# Surrogate-model predictions for known or invented materials (not simulated directly)

ZrAu2 intermetallic in #63 was studied in ML-PBEsol, where its ρ(300 K) equals 27 μΩ·cm. the interface between In(101) and WSi-terminated W5Si3-structured W5Si3(110) was studied in ML-r2SCAN+rVV10 (remark: this method failed a lab check), where its separation work equals 2.5 J m-2. RuSi3 in P63/mmc was studied in ML-r2SCAN, where its bulk modulus B equals 168 GPa. BeCu on CdZnTe2(001) was studied in ML-r2SCAN with HSE06 band edges (remark: this method failed a lab check), where its Schottky barrier to the conduction band equals 0.7 eV. Within ML-r2SCAN, the W3Tl–SiO2 interface (remark: a learned potential made the glass; this method failed a lab check) is found to have an effective work function of 4.1 eV. Ho on 6H-SiC(000-1) was studied in ML-r2SCAN with HSE06 band edges (remark: this method failed a lab check; 4f levels left out), where its Schottky barrier to the conduction band equals 2.0 eV. Within ML-r2SCAN+rVV10, orthorhombic BaAu2P4(001) on top of cubic ScNiBi(110) (remark: this method failed a lab check) is found to have an ideal work of separation (W_sep) of 1.7 J m-2. the manganese tin oxide Mn2SnO4 in #55 (at a temperature of 300 K) was studied in ML-r2SCAN+U, where its isotopically pure lattice thermal conductivity equals 7 W/(m K).